MgNi2In4 [R-3m, #166], (10-11)-oriented surface / ML-r²SCAN / workfunction: 3.9 eV
Zr [P63/mmc, #194], lanthanum dissolved at low concentration / ML-r²SCAN / impurity solution energy relative to its pure element: 0.7 eV
Ba2Sn(PO4)2 [C2/m], (001) surface, from the bulk band edges / ML-HSE / ionization potential: 6.1 eV
beta-CuSCN [P63mc, #186], H_{i} / ML-HSE (remark: further charges may be stable) / charge-state transition level (0/1-) referenced to the VBM: 1.1 eV